Properties predicted by machine learning for possibly hypothetical materials (not first-principles results)

amorphous Te53La47 oxide by ML-r²SCAN with HSE06's shift (remark: a learned potential made the glass; this method failed a lab check) → estimated band gap energy by the Tauc method 3.79 eV
glassy Si16.8Ti11.3B6.2O65.6 by ML-r²SCAN with HSE06's shift (remark: a learned potential made the glass; this method failed a lab check) → estimated band gap energy by the Tauc method 4.71 eV
orthorhombic SrIn2O4 (space group Pnma), substitutional S impurity at the O site (S_O) by ML-r²SCAN with HSE06 band edges (remark: further charges may be stable) → (+/0) CTL above the VBM 0.98 eV
amorphous Ta97Si3 oxide by ML-r²SCAN+rVV10 (remark: a learned potential made the glass) → formation energy E_f -3.02 eV atom⁻¹
1L SnO contacted by Cu(110) by ML-r²SCAN+rVV10 with HSE06 band edges (remark: this method failed a lab check) → Schottky barrier Φn 1.64 eV
tetragonal In2SbN (space group I-42d), neutral vacant Sb site (Va_Sb), antimony-rich environment by ML-r²SCAN+rVV10 → defect formation enthalpy ΔHf 1.58 eV
amorphous Si40Rb32P22Na6 oxide by ML-r²SCAN with HSE06's shift (remark: a learned potential made the glass; this method failed a lab check) → estimated band gap energy by the Tauc method 6.24 eV
hexagonal Sc3Pd2Al3Si (space group P-62m) by ML-r2SCAN → room-temperature resistivity 38.0 μΩ·cm
film of Ga(010) on β-gallia-type Al2O3(100) by ML-r²SCAN+rVV10 with HSE06 band edges → Schottky barrier Φn 3.32 eV
monoclinic CaB2O4 (011) (space group P21/c) by ML-r²SCAN+rVV10 → ionization potential 6.46 eV
1L ZrS2 contacted by RuAl(110) by ML-r²SCAN+rVV10 → unrelaxed work of separation W_sep 1.99 J m-2
glassy Ta16.6Sc8.6Si6.7O68 by ML-HSE06 (remark: a learned potential made the glass) → estimated band gap Eg including band-tail states 4.92 eV
Si1−xGex (x = 0.25)/Ge1−xSnx (x = 0.03125) heterojunction, coherently strained to (110)-oriented Ge by ML-HSE06 with spin–orbit coupling (remark: this method failed a lab check) → electron barrier from Si0.75Ge0.25 into Ge0.96875Sn0.03125 0.26 eV
TiNb2Cu15Mo3O18 (space group P21) by ML-PBEsol → modulus of elasticity in shear 37.1 GPa
amorphous As73Sr27 oxide by ML-r2SCAN (remark: a learned potential made the glass) → energy of formation -2.17 eV atom⁻¹
tetragonal Zr3Fe2Cu (space group P4/mmm) by ML-r²SCAN+rVV10 → compression modulus 121 GPa
ZrO2 with a Ru3Os overlayer by ML-r2SCAN (remark: a learned potential made the glass) → unrelaxed work of separation 2.15 J m-2
orthorhombic CdSn5Po6 (space group Cmc21) by ML-r²SCAN+rVV10 → E_form -0.13 eV atom⁻¹
tetragonal Tc2TiPt6Al3 (space group I4/mmm) by ML-r2SCAN → estimated electronic band gap 0.00 eV
amorphous Ge30Sb8As4Se29Te29 by ML-r²SCAN+D3 (remark: a learned potential made the glass) → estimated Eg (without band tails) 1.19 eV
NiRh2S4 (space group I41md), Ni migration by the vacancy mechanism, charge: 2, path: the easiest by ML-HSE06 on a learned potential's paths → barrier height for migration 1.06 eV
ScAl3C3 (space group P63/mmc), neutral C vacancy, C-rich by ML-r2SCAN → defect formation enthalpy ΔHf 1.87 eV
orthorhombic La15Ga7CoP9 (131) (space group Cmcm) by ML-r2SCAN → work function φ 3.00 eV
hexagonal V (space group P63/mmc), Cu at infinite dilution by ML-r2SCAN → heat of solution ΔH_sol from the pure element 0.25 eV
1L BiOBr contacted by Sn(101) by ML-r²SCAN+rVV10 → unrelaxed work of separation W_sep 0.26 J m-2
rhombohedral LiMnCl3 (space group R-3) by ML-r²SCAN+U+rVV10 → estimated electronic band gap 4.43 eV
1L Bi2Se3 contacted by NiAl(110) by ML-r²SCAN+rVV10 with HSE06 band edges (remark: this method failed a lab check) → Schottky barrier Φn -0.71 eV
orthorhombic TiInOs (010) (space group Cmcm) by ML-RPBE → energy of adsorption of COOH (GGA-RPBE) -0.24 eV
TaCr2 on top of Ge(110) by ML-r²SCAN with HSE06 band edges (remark: this method failed a lab check) → Schottky barrier Φn 0.55 eV
glassy arsenic-antimony-selenium-sulfur (34 at.% As, 21 at.% Sb, 29 at.% Se and 16 at.% S) by ML-r²SCAN with HSE06's shift (remark: a learned potential made the glass; this method failed a lab check) → estimated band gap energy by the Tauc method 1.29 eV
Ti4GaN2 (space group R-3m), (10-14) surface by ML-r2SCAN → work function φ 3.66 eV
hexagonal La4Tm3PtRhAu2 (21-31) (space group P-62m) by ML-r2SCAN → work function φ 2.96 eV